Estimated by a model fitted to DFT

formula	space group	case	functional	remark	result
HfO2	#29	(Ba_Hf + Y_Hf) complex	ML-HSE	shallow levels aren't counted	ε(1−/3−) − E_v 1.66 eV
ZrO2	#14	Cr hopping between interstitial positions, monoclinic, q = +1	surrogate r²SCAN	-	migration barrier 2.71 eV
Ge	-	(B_Ge + Ni_i) complex	surrogate HSE	-	binding energy (energy cost of separating the pair) for E_F at the VBM 0.3 eV
zircon-type HfSiO4	-	(In_Hf + Sc_Si) complex	estimated HSE	-	binding energy (energy cost of separating the pair) for In_Hf^{1-} + Sc_Si^{1-} ⇌ (In_Hf-Sc_Si)^{2-} -0.29 eV
wurtzite BeO	#186	(Br_O + Cu_i) complex	ML-predicted HSE	-	binding energy (energy cost of separating the pair) for neutral pair from neutral constituents 3.04 eV
cubic diamond (C)	-	(B_C + Cl_i) complex	ML-estimated HSE	shallow levels aren't counted	acceptor ionization energy (0/1−) 4.29 eV
hexagonal La2O3	#164	(B_La + Zn_La) complex	estimated HSE	-	binding energy (energy cost of separating the pair) for B_La^{0} + Zn_La^{0} ⇌ (B_La-Zn_La)^{0} 0.62 eV
tetragonal GeO2	-	(La_Ge + V_Ge) complex	ML-estimated HSE	-	binding energy (energy cost of separating the pair) for La_Ge^{1-} + V_Ge^{3-} ⇌ (La_Ge-V_Ge)^{4-} 0.55 eV
LiTaO3	#161	Mn hopping between interstitial positions, rhombohedral, q = +3	estimated r²SCAN	-	migration barrier 1.76 eV
AlN	-	(Nb_Al + Zr_Al) complex	surrogate HSE	shallow levels aren't counted	E_c − ε(3+/2+) 3.29 eV
3C-SiC	-	(O_C + Be_i) complex	surrogate HSE	-	binding energy (energy cost of separating the pair) for neutral pair from neutral constituents 1.53 eV
alpha-quartz SiO2	P3221	O on Si's site next to interstitial K	ML-predicted HSE	shallow levels aren't counted	acceptor ionization energy (0/1−) 4.02 eV
wurtzite ZnO	P63mc	Re on Zn's site next to interstitial Be	ML-estimated HSE	-	binding energy (energy cost of separating the pair) for E_F at the CBM -0.19 eV
Si3N4	P63/m	Sb migration by the interstitial mechanism, β-phase, charge 0	ML-r²SCAN	-	migration barrier 0.25 eV
GaN	-	(Li_i + Mn_i) complex	estimated HSE	-	binding energy (energy cost of separating the pair) for neutral pair from neutral constituents 0.29 eV
zinc-blende SiGe	#216	defect pair of Ge-site S and Ge-site vanadium, an ordered alloy	ML-predicted HSE	-	binding energy (energy cost of separating the pair) for E_F at the VBM -0.21 eV
CdTe	-	(V_Cd + Co_i) complex	ML-predicted HSE	-	binding energy (energy cost of separating the pair) for E_F at the VBM 0.56 eV
ZrSiO4	#141	defect pair of the F interstitial and the vanadium interstitial	estimated HSE	shallow levels aren't counted	ε(2+/1+) − E_v 2.77 eV
cubic Sc2O3	-	(S_O + N_i) complex	ML-HSE	shallow levels aren't counted	E_c − ε(2−/3−) 1.32 eV
Ga2O3	C2/m	W migration by the interstitial mechanism, β-phase, charge +3	ML-estimated r²SCAN	-	migration barrier 1.51 eV
alpha-Al2O3	R-3c	C on Al's site next to Li on Al's site	ML-estimated HSE	shallow levels aren't counted	acceptor ionization energy (0/1−) 1.48 eV
BN	#194	La hopping between interstitial positions, hexagonal, q = +3	ML-predicted r²SCAN	-	migration barrier 0.92 eV
zinc-blende GaAs	F-43m	C on As's site next to interstitial Mn	ML-estimated HSE	-	binding energy (energy cost of separating the pair) for C_As^{1-} + Mn_i^{2+} ⇌ (C_As-Mn_i)^{1+} 0.89 eV
bixbyite In2O3	-	(Cl_O + Y_In) complex	ML-HSE	-	binding energy (energy cost of separating the pair) for Cl_O^{1+} + Y_In^{0} ⇌ (Cl_O-Y_In)^{1+} -0.08 eV